Lu2K9AsSe12 (space group P-1, #2)
functional: ML-HSE06 hybrid DFT
ε_inf: 4.4

gadolinium metaborate (space group R3c, #161)
functional: ML-r2SCAN meta-GGA
ε_inf: 2.8

strontium orthotellurate (space group P21/c, #14)
functional: ML-HSE06 hybrid DFT
ε_inf: 3.3

SbPO3 (space group P21/c, #14)
functional: ML-r2SCAN meta-GGA
high-frequency dielectric constant ε_∞ (r2SCAN): 3.7